Estimates for ideal, clean interfaces

| Compound | Functional | Remark | Work of separation [J/m^2] |
|---|---|---|---|
| Mn5Si3-type Y₅Si₃(101̄0) deposited on cubic KCl(100) | surrogate r2SCAN+rVV10 | this method failed a lab check: work of separation | 0.57 |
| cubic Ir(100) deposited on hexagonal CuS(0001) | surrogate r2SCAN+rVV10 | - | 2.53 |
| cubic AgCl(110) deposited on tetragonal Cu₂ZnGeS₄(001) | surrogate r2SCAN+rVV10 | - | 0.67 |
| hexagonal MoN(112̄0) deposited on hexagonal ZnO(112̄0) | surrogate r2SCAN+rVV10 | this method failed a lab check: work of separation | 2.37 |
| TiAl(101) on top of bixbyite-type In₂O₃(110) | surrogate r2SCAN+rVV10 | this method failed a lab check: a work of adhesion's change between two substrates | 2.96 |
| cubic Co₂MnSi(211) deposited on hexagonal Ru(0001) | surrogate r2SCAN+rVV10 | - | 4.59 |
| cubic LuMg(111) deposited on cubic Li₂Te(110) | surrogate r2SCAN+rVV10 | this method failed a lab check: work of separation | 0.94 |
| cubic LaPb₃(110) deposited on cubic perovskite KTaO₃(110) | surrogate r2SCAN+rVV10 | this method failed a lab check: work of separation | 1.42 |
| chalcopyrite-type CuPN₂(101) deposited on tetragonal Ca₄As₂O(001) | surrogate r2SCAN+rVV10 | - | 2.24 |
| FeSi-type PdGa(100) deposited on rhombohedral LaAlO₃(011̄2) | surrogate r2SCAN+rVV10 | this method failed a lab check: work of separation | 1 |
| cubic Pd₁₃Te₃(100) deposited on matlockite-type BaHCl(001) | surrogate r2SCAN+rVV10 | this method failed a lab check: work of separation | 0.7 |
| hexagonal Ru(101̄0) deposited on rhombohedral RbNdS₂(101̄4) | surrogate r2SCAN+rVV10 | this method failed a lab check: work of separation | 1.67 |
| L12 PaIr₃(111) deposited on face-centered cubic Au(100) | surrogate r2SCAN+rVV10 | - | 3.21 |
| Pnma LaCrO3(100) on Pnma Sb2S3(100) | surrogate r2SCAN+rVV10 | - | 0.61 |
| Pm-3m Cu3Au(100) on Pnma GeSe(100) | surrogate r2SCAN+rVV10 | this method failed a lab check: work of separation | 1.43 |
| rutile-type IrO₂(100) deposited on orthorhombic perovskite GdGaO₃(001) | surrogate r2SCAN+rVV10 | this method failed a lab check: work of separation | 3.48 |